These calculated values have been blurred a little, so none is exact

4H-carborundum in P6_3mc, complex formed by Ge on the Si site and O at an interstitial site by approximate hybrid DFT (HSE06) → transition level above valence band (0/-2) 2.42 eV
cubic yttrium(III) oxide in Ia-3, complex formed by F on the O site and a vacant Y site by approximate hybrid DFT (HSE06) (remark: at or just beyond a band edge in HSE06) → transition level below conduction band (-2/-4) -0.6 eV
gallium(III) nitride, complex formed by Be on the Ga site and In on the Ga site by approximate hybrid DFT (HSE06) → binding energy (positive if they attract) (between neutral defects) 0.29 eV
monoclinic HfO2 in P21/c, S on O's site next to Sn on Hf's site by approximate hybrid DFT (HSE06) (remark: a level of S_O–Sn_Hf may be missing) → binding energy (positive if they attract) (S_O(+4) + Sn_Hf(0) → S_O–Sn_Hf(+4)) 0.28 eV
fluorite-type calcium difluoride in Fm-3m, vacancy-assisted diffusion of substitutional Cu on Ca sites, doubly negative, unpaired electrons: 1 by approximate hybrid DFT (HSE06) → migration barrier (in all three dimensions) 1.78 eV
monoclinic zirconium oxide in P2_1/c, Mn interstitial migration, triply positive, unpaired electrons: 4 by approximate DFT (r2SCAN) → migration barrier (along [1 0 1]) 2.91 eV
β-Ga2O3 in C2/m, C on O's site next to Sn on Ga's site by approximate hybrid DFT (HSE06) → binding energy (positive if they attract) (between neutral defects) 1.21 eV
elemental silicon, complex formed by a Ge substitutional and a Si self-interstitial by approximate hybrid DFT (HSE06) → binding energy (positive if they attract) (Ge_Si(0) + Si_i(+2) → Ge_Si–Si_i(+2)) -0.25 eV